Al$_{0.0625}$Ga$_{0.9375}$As$_{0.0625}$Sb$_{0.9375}$/In$_{0.3125}$Al$_{0.5625}$Ga$_{0.125}$Sb heterojunction, strained to GaSb (001)
functional: ML-HSE06 with spin–orbit coupling
remark: this method failed a lab check
valence band offset (Al$_{0.0625}$Ga$_{0.9375}$As$_{0.0625}$Sb$_{0.9375}$ relative to In$_{0.3125}$Al$_{0.5625}$Ga$_{0.125}$Sb): 0.10 eV

InP$_{0.0625}$As$_{0.9375}$/Al$_{0.6875}$In$_{0.3125}$As heterojunction, strained to InP (001)
functional: ML-HSE06 with spin–orbit coupling
remark: this method failed a lab check
valence band offset (InAs$_{0.9375}$P$_{0.0625}$ relative to In$_{0.3125}$Al$_{0.6875}$As): 0.40 eV

Si/Ge$_{0.125}$Si$_{0.875}$ heterojunction, strained to GaP (001)
functional: ML-HSE06 with spin–orbit coupling
remark: this method failed a lab check
valence band offset (Si relative to Si$_{0.875}$Ge$_{0.125}$): -0.11 eV

Zn$_{0.125}$Cd$_{0.875}$Se$_{0.875}$Te$_{0.125}$/MgTe$_{0.125}$Se$_{0.875}$ heterojunction, strained to GaSb (110)
functional: ML-HSE06 with spin–orbit coupling
remark: this method failed a lab check
valence band offset (Zn$_{0.125}$Cd$_{0.875}$Se$_{0.875}$Te$_{0.125}$ relative to MgSe$_{0.875}$Te$_{0.125}$): 0.61 eV

GaSb$_{0.9375}$As$_{0.0625}$/ZnTe heterojunction, strained to ZnTe (001)
functional: ML-HSE06 with spin–orbit coupling
remark: this method failed a lab check
valence band offset (GaAs$_{0.0625}$Sb$_{0.9375}$ relative to ZnTe): 0.72 eV

InP$_{0.625}$As$_{0.375}$/In$_{0.375}$Al$_{0.625}$As$_{0.875}$Sb$_{0.125}$ heterojunction, strained to InP (001)
functional: ML-HSE06 with spin–orbit coupling
remark: this method failed a lab check
valence band offset (InAs$_{0.375}$P$_{0.625}$ relative to In$_{0.375}$Al$_{0.625}$As$_{0.875}$Sb$_{0.125}$): -0.08 eV

Al$_{0.5625}$Ga$_{0.4375}$As$_{0.625}$P$_{0.375}$/Al$_{0.5}$Ga$_{0.5}$As$_{0.5}$P$_{0.4375}$Sb$_{0.0625}$ heterojunction, strained to Ge (110)
functional: ML-HSE06 with spin–orbit coupling
remark: this method failed a lab check
valence band offset (Al$_{0.5625}$Ga$_{0.4375}$As$_{0.625}$P$_{0.375}$ relative to Al$_{0.5}$Ga$_{0.5}$As$_{0.5}$P$_{0.4375}$Sb$_{0.0625}$): -0.13 eV

Al$_{0.25}$In$_{0.75}$P/InSb$_{0.5}$As$_{0.5}$ heterojunction, strained to GaAs (001)
functional: ML-HSE06 with spin–orbit coupling
remark: this method failed a lab check
valence band offset (In$_{0.75}$Al$_{0.25}$P relative to InAs$_{0.5}$Sb$_{0.5}$): -1.44 eV